Surrogate-model predictions

ML-predicted HSE06 predicts that Ba on Hf's site next to Sr on Hf's site in monoclinic HfO2 (P21/c) (remark: shallow levels aren't counted) has a transition level above valence band (-2/-4) of 2.27 eV.